Predictions of a model fitted to DFT (not first-principles results):

[ML-r2SCAN+rVV10 with HSE06 band edges] P63/mmc TiSe(10-10) on F-43m LuNiSb(100) (remark: this method failed a lab check): electron barrier = 0.30 eV
[ML-r2SCAN meta-GGA] a-SiO₂/(Gd,Te)Ox/a-HfO₂ (Gd:Te = 50:50 in the interlayer) (remark: a learned potential made the glass; this method failed a lab check; the HfO2 is largely crystalline): threshold shift = -0.532 V
[ML-r2SCAN with HSE06 band edges] ordered Cd₀.₅Zn₀.₅GeP₂ (I4̄), interstitial H, at the chemical potential limit most favorable to the defect (remark: further charges may be stable): formation energy with Fermi level in mid gap = 1.61 eV
[ML-r2SCAN with HSE06 band edges] SmK₃As₂S₈ (C2/c), C dopant on an As site (remark: further charges may be stable; 4f levels left out): transition level above valence band (0/-1) = 1.26 eV
[ML-r2SCAN meta-GGA] Ta3B2 (P4/mbm): energy of formation = -0.75 eV/atom
[ML-HSE06 with spin–orbit coupling] In0.875Ga0.125As/GaAs0.3125Sb0.6875 on GaSb(110) (remark: this method failed a lab check): electron barrier from the first layer into the second = 0.50 eV
[ML-r2SCAN meta-GGA] SnZnO₃ (R32): electronic permittivity by r2SCAN = 4.27
[ML-r2SCAN+rVV10] C₁₈H₁₀FeN₆Pd (Pnnm): mean electron mass = 3.0 m_e
[ML-r2SCAN+rVV10] ScS (100) [Fm3̄m] on Er (0001) [P6₃/mmc] (remark: this method failed a lab check): work of separation = 1.80 J/m²
[ML-r2SCAN meta-GGA] amorphous Al88Y12 oxynitride with 9% N (remark: a learned potential made the glass): formation energy = -2.99 eV/atom
[ML-r2SCAN meta-GGA] Zn₃CuTi₂ (P6₃/mmc), neutral vacant Ti site, Ti-rich growth conditions: defect formation energy = 2.25 eV
[ML-r2SCAN and HSE06] GdCuOS (P4/nmm): electronic permittivity = 6.15